Ni(111) bonded to NbB(010) (CrB structure) by ML-r2SCAN+rVV10 (remark: this method failed a lab check) => work of separation 4.66 J/m2
Pb(001) bonded to Pd2Si(0001) (Fe2P structure) by ML-r2SCAN+rVV10 (remark: this method failed a lab check) => work of separation 1.68 J/m2
Pb(001) bonded to TaN(11−20) (ε-TaN structure) by ML-r2SCAN+rVV10 (remark: this method failed a lab check) => work of separation 0.80 J/m2
Pb(001) bonded to Ta2O5(111) (B-type pentoxide structure) by ML-r2SCAN+rVV10 (remark: this method failed a lab check) => work of separation 0.36 J/m2